Surrogate-model predictions

{"formula": "AuZn(110) grown on Li(110)", "xc": "ML-estimated r2SCAN+rVV10", "work of separation per unit area [J/m^2]": 2.12}